ML estimates for materials that may not exist (not simulated directly):

formula & symmetry & method & result \\
\hline
Ge8Ga & I4/mmm & ML-r2SCAN & Poisson ratio 0.228 \\
Y3Fe2Ir7 & Pm & ML-r2SCAN & resistivity times mean free path along best axis 20.5 ×10⁻¹⁶ Ω m² \\